* Pt2BP7Ba24 [R3m]: ML-HSE06+D3 predicted band-gap energy 0.00 eV
* Si0.25Ge0.75/Si0.71875Ge0.28125 on Ge(001): ML-HSE06+SOC (remark: this method failed a lab check) barrier height for holes going from Si0.25Ge0.75 to Si0.71875Ge0.28125 0.23 eV